Surrogate-model predictions

monoclinic HfO2 (#14), defect pair of a Ti atom occupying a Hf lattice site and interstitial vanadium
functional: ML-estimated HSE06
remark: shallow levels aren't counted
(+1/0) thermodynamic transition level above the valence band edge: 3.55 eV

low quartz (SiO2), defect pair of a Be atom occupying a Si lattice site and a Mg atom occupying a Si lattice site
functional: ML-estimated HSE06
E_b (Be_Si′ + Mg_Si^{×} ⇌ (Be_Si–Mg_Si)′, positive = bound): 2.49 eV

anatase TiO2 (I41/amd), F on O's site next to Sc on Ti's site
functional: ML-estimated HSE06
E_b (F_O^{•} + Sc_Ti′ ⇌ (F_O–Sc_Ti)^{×}, positive = bound): 0.16 eV

rhombohedral LaAlO3 (R-3c), Ag on La's site next to Mg on Al's site
functional: ML-predicted HSE06
remark: shallow levels aren't counted
(−1/−2) thermodynamic transition level above the valence band edge: 1.03 eV